Approximate values from a learned model for real and hypothetical materials:

Crystal	Symmetry	Method	ε_ion
triclinic ZnSO₄	No. 1	ML-r2SCAN meta-GGA	2.97
orthorhombic ordered Ga₀.₂In₀.₈As	No. 44	ML-r²SCAN and r²SCAN+rVV10	2.70
tetragonal HfSnO₄	No. 119	ML-r2SCAN meta-GGA	7.4
RuAs3O9	P21/c	ML-r²SCAN and HSE06	3.17
monoclinic Li₃FeF₆	No. 14	ML-r²SCAN+U and PBEsol+U	7.5
orthorhombic NaTlSnO₄	No. 62	ML-r2SCAN meta-GGA	8.4
monoclinic AgSbSeO₂F₆	No. 14	ML-r2SCAN meta-GGA	3.46
orthorhombic Li₂CdSiTe₂Se₂	No. 42	ML-r²SCAN and r²SCAN+rVV10	2.85
triclinic LiScAl₂Po₄	No. 1	ML-r2SCAN meta-GGA	4.9
monoclinic PdH₁₀C₁₀P₂O₂Pu	No. 5	ML-r²SCAN and r²SCAN+rVV10	0.96
HgFe2O4	Fd-3m	ML-r²SCAN+U and HSE06	15.0
monoclinic ZnCo₃Ni₂Ag₄O₉	No. 5	ML-r²SCAN+U and HSE06	4.02
trigonal BaSnIrO₆	No. 163	ML-r²SCAN and HSE06	9.1
monoclinic CaNaScSe₃	No. 11	ML-r2SCAN meta-GGA	9.4
orthorhombic Y₅Mo₂O₁₂	No. 31	ML-r²SCAN+U and HSE06	12.5
orthorhombic Y₂Te₃	No. 70	ML-r²SCAN and r²SCAN+rVV10	8.3
hexagonal U₃V₇O₁₉	No. 176	ML-r2SCAN meta-GGA	15.2
monoclinic Ca₂ScN₃	No. 15	ML-r2SCAN meta-GGA	12.4
C15H6BrNO3	P-1	ML-r²SCAN and r²SCAN+rVV10	0.98
orthorhombic MgAl₂SnO₆	No. 33	ML-r2SCAN meta-GGA	8.2
orthorhombic CaW₂O₆	No. 31	ML-r²SCAN+U and HSE06	22.0
tetragonal AgCaSbO₄	No. 82	ML-r2SCAN meta-GGA	4.9
orthorhombic Ra₂MgBiSb	No. 36	ML-r²SCAN and r²SCAN+rVV10	6.3
tetragonal CaNaSeF	No. 129	ML-r2SCAN meta-GGA	7.5
NaTiTaO5	P21/c	ML-r2SCAN meta-GGA	25.6
monoclinic CuH₁₀C₁₀P₂O₂Br	No. 11	ML-r²SCAN and r²SCAN+rVV10	0.65
orthorhombic CsBaAsS₄	No. 62	ML-r²SCAN and r²SCAN+rVV10	4.6
trigonal Cr(OH)₂	No. 164	ML-r²SCAN+U+rVV10 and HSE06	3.49
orthorhombic Cd₂Cu₃AsO₈	No. 67	ML-r²SCAN and HSE06	7.1
triclinic C₁₀H₁₆Er₄Ge₂O₁₀	No. 2	ML-r²SCAN and r²SCAN+rVV10	2.78
K2Pt(OH)6	P-3	ML-r²SCAN and r²SCAN+rVV10	2.99